All results below come from a machine-learned surrogate that estimates what the named method would give; none is a calculation or measurement. Some random noise has been added.

The value we adopt for the estimated DFT-HSE06 binding energy (positive if they attract) (between neutral defects) of a Li_i-Au_C pair in carbon (C) (Fd-3m) is 3.0 eV.
Within estimated r2SCAN+rVV10, the separation energy per unit area (after relaxation, impurity kept on the side that minimizes the energy) for Cu(111) bonded to Ta₃N₅(011) (pseudobrookite type) with an amount of Cl equivalent to 1/3 ML in between (remark: this method failed its lab check) comes to about 0.7 J/m2.
The estimated r2SCAN+rVV10 prediction for the interfacial work of separation of Pd(001) on ZrO₂(110) (polar orthorhombic hafnia structure) with 2.7 atoms/nm² of P where the two meet (remark: this method failed a lab check: a work of adhesion's change between two substrates) is 1.3 J/m2.
What does estimated DFT-r2SCAN give for the segregation energy (best interface site versus semiconductor bulk, negative values favour pile-up) of ErSi on Si(110) with As substituting for Si at the interface (remark: an idealized interface)? -0.9 eV.
We consider the Ta–Pt complex (Taᵢ–Pt_Zn) in wurtzite ZnO, for which the estimated DFT-HSE06 binding energy (neutral pair from neutral constituents, positive = bound) is about 4.59 eV.
The complex binding energy for neutral pair from neutral constituents (energy released on pairing) for the (Pd_Si–Mn_i) defect complex in 3C-silicon carbide (F-43m, No. 216), according to estimated DFT-HSE06, is 3.4 eV.
We consider the Tl(0001)/TaN(110) (rock salt structure) interface after the addition of 1.3e15 N atoms per square centimetre (remark: not checked against measurements), for which the estimated DFT-r2SCAN work of adhesion (energy per area to part the interface into relaxed surfaces, leaving the impurity where the energy is lower) is about 0.1 J/m2.
Estimated DFT-r2SCAN puts the best-site segregation energy for a single Al interstitial at the boundary between Si(001) and a film of SiO₂ (remark: an idealized interface; a learned potential made the glass) at about -0.8 eV.
Entry for the Au_Si–Sᵢ pair in zinc blende SiGe (F-43m, cubic, an ordered alloy): estimated DFT-HSE06 binding energy (positive if they attract) (between neutral defects) = 1.08 eV.
Estimated binding energy (positive if they attract) (between neutral defects) for Na on Si's site next to interstitial Ta in zinc-blende SiGe (F-43m, an ordered alloy) (estimated DFT-HSE06): about 2.6 eV.
With estimated r2SCAN+rVV10, the work of separation for Cr(110) on VC(001) (rock salt type) with P impurities at 9.1e14 cm⁻² trapped beneath the film (remark: this method has passed no lab check, and failed one on pairs that react) is 1.0 J/m2.
The table lists the estimated DFT-r2SCAN segregation energy per dopant atom for a single Li interstitial located at the Si(001)/Ba₀.₈La₀.₂O₁.₁ boundary (remark: an idealized interface; a learned potential made the glass) as about -0.8 eV.
